# Approximate values from a learned model for known or invented materials (not first-principles results)

At the ML-DFT (r2SCAN) level, amorphous Ga74Sc26 oxide (remark: a learned potential made the glass) shows an estimated electronic band gap taking tail states into account of 3.42 eV.